Neural-network predictions for real and hypothetical materials

ML-DFT (r2SCAN) run on LaRh2Ge2 [I4/mmm], (001) surface finished: surface energy = 1.18 J m-2
ML-DFT (r2SCAN) run on Ge1 Mg3 Sc2 Te4 [C2], (010) facet finished: surface energy = 0.48 J m-2